Estimates from a network trained on simulations for known or invented materials

At the ML-DFT-r2SCAN level, the (0001) face of Lu1 O12 P3 W1 (R3̄) shows a VBM depth below vacuum of 8.09 eV.

At the ML-r2SCAN+rVV10 level, the (130) face of Cu1 K1 Se4 Sm2 (Cmcm) (remark: 4f levels left out) shows a VBM depth below vacuum of 4.52 eV.

According to ML-r2SCAN+rVV10, the (101̄1) face of Ba3 Ce1 S6 Sc1 (R3̄c) has a VBM depth below vacuum of 3.10 eV.

At the ML-DFT-r2SCAN level, the (112̄) face of Cu2 Hf1 S3 (C2/m) shows a VBM depth below vacuum of 5.30 eV.

According to ML-r2SCAN+rVV10, the (0001) face of Be1 O6 Sb2 (P3̄1m) has a VBM depth below vacuum of 8.52 eV.

According to ML-DFT-r2SCAN, the (10-1) surface of Zr2Al2Ge2H8N2O11 (P-1) has a VBM depth below vacuum of 6.31 eV.

At the ML-r2SCAN+rVV10 level, the (011̄5) face of ordered Mg₀.₅Cd₀.₅O (R3̄m) shows a VBM depth below vacuum of 5.14 eV.

At the ML-r2SCAN+rVV10 level, the (114) face of Al1 In2 N3 (I4̄m2) shows a VBM depth below vacuum of 5.40 eV.

According to ML-r2SCAN+rVV10, the (110) face of C₁₂H₁₃ClN₂O (Pmn2₁) has a VBM depth below vacuum of 5.55 eV.

According to ML-DFT-PBEsol, the (101) face of O1 Sr1 (P4/nmm) has a VBM depth below vacuum of 3.46 eV.

At the ML-DFT-r2SCAN level, the (112̄0) face of As1 B7 P6 (P3m1) shows a VBM depth below vacuum of 5.46 eV.

According to ML-r2SCAN+rVV10, the (001) face of Cr2 Cu1 F12 (P1̄) has a VBM depth below vacuum of 9.03 eV.

According to ML-r2SCAN+rVV10, the (112) face of Cs1 Mn1 S3 Y1 (Cmcm) has a VBM depth below vacuum of 4.33 eV.

At the ML-DFT-r2SCAN level, the (001) face of Be1 Cu1 Na1 Se4 Sn1 (I4̄) shows a VBM depth below vacuum of 4.94 eV.

According to ML-r2SCAN+rVV10, the (210) face of F3 K1 Rb1 (Fm3̄m) has a VBM depth below vacuum of 6.38 eV.

According to ML-r2SCAN+rVV10, the (10-2) surface of SrSc3Be2Ag3Te9 (P21/m) has a VBM depth below vacuum of 5.07 eV.

At the ML-r2SCAN+rVV10 level, the (010) face of Be1 Br4 Na2 (Pnma) shows a VBM depth below vacuum of 6.99 eV.

According to ML-r2SCAN+rVV10, the (100) face of La2 O5 Pt2 (P4₂/m) has a VBM depth below vacuum of 4.13 eV.

At the ML-r2SCAN+U level, the (110) face of Fe1 Mn3 Mo1 O16 W3 (P2₁) shows a VBM depth below vacuum of 6.09 eV.

At the ML-DFT-r2SCAN level, the (10-10) surface of InC3N4 (P63mc) shows a VBM depth below vacuum of 6.28 eV.

According to ML-r2SCAN+U, the (001) face of O4 U1 Zn1 (Imma) has a VBM depth below vacuum of 7.30 eV.

According to ML-DFT-r2SCAN, the (01-12) surface of Ba7CaMgGe4Te7 (P3121) has a VBM depth below vacuum of 3.77 eV.

At the ML-r2SCAN+rVV10 level, the (010) face of Bi2 S2 Te1 (P2₁/c) shows a VBM depth below vacuum of 5.39 eV.

At the ML-r2SCAN+rVV10 level, the (201̄) face of Br2 C2 S3 (C2/m) shows a VBM depth below vacuum of 6.10 eV.

According to ML-DFT-r2SCAN, the (021) surface of Ca3SnSe4 (Cmmm) has a VBM depth below vacuum of 4.52 eV.

At the ML-DFT-r2SCAN level, the (111) face of Cd1 Mn1 S4 Zn2 (I4̄2m) shows a VBM depth below vacuum of 5.92 eV.

According to ML-r2SCAN+rVV10, the (100) face of Ag3 Cs5 Li2 Se5 (I4/m) has a VBM depth below vacuum of 3.51 eV.

According to ML-DFT-r2SCAN, the (001) face of Ir1 Si1 Te1 (Pbca) has a VBM depth below vacuum of 5.29 eV.

At the ML-r2SCAN+rVV10 level, the (116) face of Be1 C1 N2 (I4̄m2) shows a VBM depth below vacuum of 6.03 eV.

At the ML-r2SCAN+rVV10 level, the (100) face of C1 Nd1 O7 Re1 (P2₁) (remark: 4f levels left out) shows a VBM depth below vacuum of 8.61 eV.

According to ML-r2SCAN+rVV10, the (110) face of Br2 Hg1 (Pca2₁) has a VBM depth below vacuum of 7.02 eV.

According to ML-DFT-r2SCAN, the (010) surface of Na2In2Te3 (C2/m) has a VBM depth below vacuum of 4.79 eV.